Values estimated by a neural network for possibly hypothetical materials:

| Compound | Symmetry | Theory | Remark | Maximum zone-center phonon frequency (no LO-TO splitting) [cm^-1] |
|---|---|---|---|---|
| monoclinic TcO3Se | P21/c | ML-r2SCAN+rVV10 | without LO-TO splitting | 864 |